Surrogate-model predictions

Within ML-estimated r2SCAN+rVV10, a hexagonal Zn(0001)/chalcopyrite-type ZnSnSb2(110) junction (remark: this method failed a lab check: work of separation) is found to have a W_sep of 0.87 J/m2.